Estimates, from a fitted model

For each compound: ML-estimated compression modulus [GPa]; ML-estimated Young's modulus [gigapascals]; ML-estimated shear modulus [GPa]; ML-estimated highest optical phonon frequency [cm⁻¹]; ML-estimated enthalpy of formation [eV per atom]
Ca0.7Er0.3CrO3 (calcium erbium chromium oxide) = 187 254 107 734 -2.88
KBeAs = 38.1 69 28.8 613 -0.50
Na2Mg(CS3)2 = 21.3 26.4 10.3 1107 -0.69
YbV2CdAgO8 = 104 100 36.7 900 -2.36
HfW3O8 [Ia-3] = 229 245 94 812 -2.47
NdMnTaS0.92F0.08 [P4/nmm, tetragonal] = 103 128 49.5 359 -1.01
H2PbO3 = 71 76 29.7 2366 -0.96
Cu(SbS2)2 = 30.7 36.7 14.6 345 -0.31